Estimates for ideal, clean interfaces

pyrite-type PdSb2(100) on a cubic LuNiSb(100) substrate
functional: ML-r2SCAN+rVV10
remark: this method failed a lab check: work of separation
work of separation: 1.78 J/m²

1T-PtTe2(0001) on an anti-Ruddlesden–Popper Ca4Bi2O(001) substrate
functional: ML-r2SCAN+rVV10
remark: this method failed a lab check: work of separation
work of separation: 0.54 J/m²

rhombohedral SrSn2As2(0001) on a CdSb-type ZnAs(001) substrate
functional: ML-r2SCAN+rVV10
remark: this method failed a lab check: work of separation
work of separation: 0.51 J/m²

hexagonal Pd2Si(11-21) on a rhombohedral PdCoO2(0001) substrate
functional: ML-r2SCAN+rVV10
work of separation: 4.52 J/m²

Pnnm PtGe2(110) on Pnma Ni2Si(001)
functional: ML-r2SCAN+rVV10
work of separation: 2.61 J/m²

hexagonal ScAl3C3(0001) on a monoclinic MnPS3(001) substrate
functional: ML-r2SCAN+rVV10
work of separation: 1.19 J/m²

fcc Cu(111) on a trigonal CdAs2O6(10-11) substrate
functional: ML-r2SCAN+rVV10
remark: this method failed a lab check: work of separation
work of separation: 1.19 J/m²

Pm-3m BaMoO3(111) on R-3m B(10-11)
functional: ML-r2SCAN+rVV10
remark: this method failed a lab check: work of separation
work of separation: 3.27 J/m²

R-3m LaCuO2(01-12) on Pnnm Bi2O2S(110)
functional: ML-r2SCAN+rVV10
work of separation: 0.96 J/m²

P4/mbm YB4(110) on Pm-3m Ti3InN(100)
functional: ML-r2SCAN+rVV10
work of separation: 3.86 J/m²

C15 NdMg2(110) on a cubic NiMnSb(110) substrate
functional: ML-r2SCAN+rVV10
work of separation: 2.29 J/m²

orthorhombic V2B3(111) on a fcc Pb(111) substrate
functional: ML-r2SCAN+rVV10
work of separation: 1.89 J/m²

rhombohedral Ti2O3(0001) on a fcc Pb(110) substrate
functional: ML-r2SCAN+rVV10
work of separation: 1.36 J/m²

orthorhombic Pt3Ge2(100) on a fluorite-type NiSi2(111) substrate
functional: ML-r2SCAN+rVV10
work of separation: 3.28 J/m²

film of La(001) on ZrO2(100) (polar orthorhombic hafnia type)
functional: ML-r2SCAN+rVV10
remark: this method failed a lab check: a work of adhesion's change between two substrates
work of separation: 1.8 J/m²

bcc V(110) on an orthorhombic NiGe(001) substrate
functional: ML-r2SCAN+rVV10
work of separation: 3.78 J/m²

tetragonal V3B2(110) on a hexagonal NbB2(0001) substrate
functional: ML-r2SCAN+rVV10
work of separation: 6.49 J/m²

fcc Pt(111) on a hexagonal Tm(10-10) substrate
functional: ML-r2SCAN+rVV10
work of separation: 5.26 J/m²

rhombohedral HgIn(01-12) on a rhombohedral RbTbS2(10-14) substrate
functional: ML-r2SCAN+rVV10
remark: this method failed a lab check: work of separation
work of separation: 0.61 J/m²

orthorhombic BaPd(010) on a cubic GaP(110) substrate
functional: ML-r2SCAN+rVV10
remark: this method failed a lab check: work of separation
work of separation: 0.93 J/m²

oP10-CrB4(101) on a tetragonal BaO2(001) substrate
functional: ML-r2SCAN+rVV10
remark: this method failed a lab check: work of separation
work of separation: 3.9 J/m²

film of Ti(0001) on scheelite-structured CaMoO4(112)
functional: ML-r2SCAN+rVV10
remark: this method failed a lab check: a work of adhesion's change between two substrates
work of separation: 3.21 J/m²

hexagonal Be(0001) on a L21 Co2MnAl(111) substrate
functional: ML-r2SCAN+rVV10
work of separation: 4.79 J/m²

cubic Pd3Sn(110) on an orthorhombic BaB2Se6(001) substrate
functional: ML-r2SCAN+rVV10
remark: this method failed a lab check: work of separation
work of separation: 1.3 J/m²